Approximate values from a learned model for real and hypothetical materials (not first-principles results)

| crystal | symmetry | method | result |
|---|---|---|---|
| Mg4Ir2AlSn | P-6m2 | ML-DFT-r2SCAN | unscreened Drude ħω_p 4.95 eV |
| BaCuCO3F2 | No. 176 | ML-DFT-r2SCAN | average volume per atom 12.3 Å³/atom |
| P4/nmm BiOBr(001) on F-43m GaAs(110) | - | ML-r2SCAN+rVV10 with HSE06 band edges | ΔEc (BiOBr relative to GaAs) -1.22 eV |
| AuBi3O6 | No. 2 | ML-DFT-r2SCAN | polaron mass for electrons 2.40 mₑ |
| Cu2AuMg | No. 123 | ML-DFT-r2SCAN | reflectance (λ = 450 nm) 56.0 % |
| ZnPtRhK | No. 174 | ML-DFT-r2SCAN | E_coh with spin-orbit coupling 3.33 eV per atom |
| MoNaO3F | No. 11 | ML-r2SCAN shifted to the HSE06 gap | n∞ 1.89 |
| Ni2LiK7F12 | No. 189 | ML-r2SCAN+U shifted to the HSE06 gap | coefficient of direct absorption for 589 nm light 0.0 per μm |
| TaYO4 | I41/a | ML-DFT-HSE06 | predicted smallest direct gap 6.24 eV |
| Tm2Mg5Ti12CuW2 | P4/mmm | ML-DFT-r2SCAN | CIELAB lightness 79.5 |
| Ag2Cr2Tl2PS9 | No. 2 | ML-DFT-r2SCAN | ΘCW 34 K |
| AlTaSc | No. 31 | ML-DFT-r2SCAN | reflectance (λ = 550 nm) 53.3 % |
| manganese(III) sulfate | No. 148 | ML-DFT-r2SCAN | energy separation to the next conduction band of the same spin 0.01 eV |
| Sm2RaO4 | No. 62 | ML-DFT-r2SCAN | Debye temp. (from avg. phonon frequency) 471 K |
| RbWO5PCl | No. 129 | ML-r2SCAN+U | predicted volume deformation potential of the band gap aV -0.46 eV |